At the ML-r²SCAN level, SrPt4Ga6 [P-6m2, no. 187] shows a bulk modulus −V(∂P/∂V) of 130 GPa.
At the ML-r²SCAN+rVV10 level, CsGdTe4 [P4/nbm, no. 125] shows a spacing between the uppermost valence band and the next one of like spin of 0.573 eV.